# Values estimated by a neural network for materials that may not exist (not simulated directly)

ML-hybrid DFT (HSE06) run on SiTe2O8 (space group P-3m1) finished: sub-bandgap reflectance = 0.09
ML-hybrid DFT (HSE06) run on monoclinic Hf2O9Sr3Ti (space group C2, no. 5) finished: sub-bandgap reflectance = 0.12
ML-hybrid DFT (HSE06) run on orthorhombic NiO8Y4 (space group Cmmm, no. 65) finished: sub-bandgap reflectance = 0.14
ML-hybrid DFT (HSE06) run on trigonal F6Mn2Sr (space group P-31m, no. 162) finished: sub-bandgap reflectance = 0.034